A fitted model's guesses (not first-principles results).

When Ho₃Ni₄Si₄ in Immm, no. 71 is calculated with ML-r²SCAN+rVV10, the calculated density is 8.03 g/cm³. We ran ML-r²SCAN+rVV10 on RbTmPo₂ in R3̄m, no. 166 and found that its calculated density is 7.26 g/cm³. We ran ML-r2SCAN meta-GGA on Zr₇Mn₇O₁₉ in C2/m, no. 12 and found that its calculated density is 5.29 g/cm³. We ran ML-r2SCAN meta-GGA on SrIr₆GeAs₃ in Pnnm, no. 58 and found that its calculated density is 14.0 g/cm³. We ran ML-r²SCAN+rVV10 on ZnY₂Se₄ in Fd3̄m, no. 227 and found that its calculated density is 5.04 g/cm³. We ran ML-r²SCAN+rVV10 on AuSnBi₃ in P2₁/m, no. 11 and found that its calculated density is 10.7 g/cm³. We ran ML-r²SCAN+rVV10 on Sr₄N₂Cl₅ in Immm, no. 71 and found that its calculated density is 3.32 g/cm³. We ran ML-r2SCAN meta-GGA on Zr₂Hf₄Au₅ in Ibam, no. 72 and found that its calculated density is 14.3 g/cm³.